Estimates for ideal, clean interfaces

I4/m Ta4N5(001) on P63mc CdS(11-20) by surrogate r²SCAN+rVV10 (remark: this method failed a lab check: work of separation) => work of interfacial separation 1.2 J/m^2
bcc V (110)/orthorhombic FeSe2 (010) by surrogate r²SCAN+rVV10 (remark: this method failed a lab check: work of separation) => work of interfacial separation 3 J/m^2
F-43m GaAs(110) on R-3m RbLuS2(10-14) by surrogate r²SCAN+rVV10 => work of interfacial separation 0.5 J/m^2
Pm-3m YbPd(111) on P63/mmc Dy(0001) by surrogate r²SCAN+rVV10 => work of interfacial separation 2.6 J/m^2
α-Pt2Si (101)/orthorhombic PtGe (011) by surrogate r²SCAN+rVV10 => work of interfacial separation 2.1 J/m^2
interface between Nb (110) and C54-structured TiSi2 (001) by surrogate r²SCAN+rVV10 (remark: this method has passed no lab check, and failed one on pairs that react) => work of separation (WoS) 4.3 J/m^2
P4/mmm CoPt(100) on R-3 CaSnO3(10-14) by surrogate r²SCAN+rVV10 (remark: this method failed a lab check: work of separation) => work of interfacial separation 1.6 J/m^2
bcc Li (110)/cubic Ir (100) by surrogate r²SCAN+rVV10 => work of interfacial separation 3.9 J/m^2